These notes report only estimates from a machine-learned model of what the named methods would give, not calculations or measurements. Some random noise has been added.

The surrogate r2SCAN+rVV10 prediction for the relaxed adhesion energy (work per area to split the interface, minimized over which surface keeps the impurity) of a layer of Pd(111) on a substrate of α-MoB-type MoB(112) with Ti at a dose of 2.6e14 cm^-2 sandwiched between them (remark: this method has passed no lab check, and failed one on pairs that react) is 3.54 J/m2.
In this work, the pairing energy (isolated neutral defects minus neutral pair, positive if bound) for a pair of adjacent defects in TiO2 (I41/amd) comprising interstitial Li and a single B interstitial at the surrogate HSE06 level is about 0.2 eV.
Applied to the Ru(0001)-on-TaN(10-10) (tungsten carbide structure) interface carrying an amount of O equivalent to 0.40 ML (remark: not checked against measurements), surrogate r2SCAN gives the relaxed separation work (lower of the values for leaving the impurity on the film or on the substrate) as 0.68 J/m².
Within the surrogate HSE06 approximation, the pairing energy (isolated neutral defects minus neutral pair, positive if bound) for bixbyite Sc2O3 with Cd occupying one Sc site sitting right next to As substituting for Sc takes the value 4.4 eV.
Evaluating the neutral-pair binding energy for a defect pair in θ-Al2O3 with an extra Cu atom between lattice sites next to the P_O substitutional defect with surrogate HSE06 gives 3.84 eV.
We consider the interface between Zr(0001) and Ti-ended aluminium diboride-type TiB2(0001) containing N at 1.08 monolayer coverage (remark: not checked against measurements), for which the surrogate r2SCAN work of separation is about 4.3 J/m².
Surrogate HSE06 | Ca on a host lattice site immediately neighbouring interstitial S in silicon | pair binding energy (neutral charge states, negative if unbound) | about 2.7 eV
Entry for an interface holding 4.0 H atoms per square nanometre between Pb(001) and MnP-type NiSi(011) (remark: not checked against measurements): surrogate r2SCAN impurity-modified work of separation = 0.7 J/m².
What does surrogate HSE06 give for the complex binding energy (sum of the two neutral formation energies minus that of the neutral pair) of the Au interstitial and the Ti-on-Hf substitution in adjacent positions in the polar orthorhombic HfO2 lattice? 1.4 eV.
The surrogate r2SCAN+rVV10 prediction for the relaxed separation work of the Rh(111)/Ti-ended 312 MAX-type Ti3SiC2(0001) interface after the addition of 14.1 atoms of Al per square nanometre (remark: this method has passed no lab check, and failed one on pairs that react) is about 4.34 J/m2.
What does surrogate HSE06 give for the association energy (energy released on pairing, with all species neutral) of a pair of adjacent defects in SiGe, ordered as zinc blende (the real alloy is random) comprising the Ru-on-Si substitution and the Be_Ge substitutional defect? 0.9 eV.
Within surrogate r2SCAN, the bulk-to-interface transfer energy (dopant energy at the best interface site minus that in the semiconductor) for the Mn_i defect at the interface that Si(001) forms with Zr5Ge3 (remark: an idealized interface) comes to about -2.6 eV.
We report the surrogate r2SCAN bulk-to-interface segregation energy for F at an interstitial site where WGe2 meets Ge(111) (remark: an idealized interface) as -0.32 eV.
The dopant segregation energy that surrogate r2SCAN assigns to Ni3Ge on Si(110) with one Te atom in place of a host Si atom at the interface (remark: an idealized interface) is about -1.5 eV.
This section concerns the interface between Al(001) and Ga2O3(010) (β-gallia structure) containing Mg at 0.92 monolayer coverage (remark: this method failed a lab check: a work of adhesion's change between two substrates), whose work of adhesion (energy per area to part the interface into relaxed surfaces, leaving the impurity where the energy is lower) in surrogate r2SCAN+rVV10 is 1.8 J/m².
For orthorhombic perovskite-type LaScO3(100) coated with Zn(0001), with S at 0.14 monolayer coverage at the boundary (remark: this method failed a lab check: a work of adhesion's change between two substrates), the relaxed separation energy per unit area expected from surrogate r2SCAN+rVV10 is 0.9 J/m².
If you need the work of separation (relaxed separated slabs minus the joined interface, per unit area, with the impurity on its preferred side) for Au(001) on rhombohedral MoB2-type MoB2(10-14) with 14.3 atoms/nm² of C between them (remark: this method has passed no lab check, and failed one on pairs that react), surrogate r2SCAN+rVV10 gives about 0.38 J/m2.
